Calculated results with some random noise added

* wurtzite GaN, C substituting for Ga next to Cd on the Ga site: approximate HSE06 association energy for C_Ga(+1) + Cd_Ga(0) → C_Ga–Cd_Ga(+1) 1.44 eV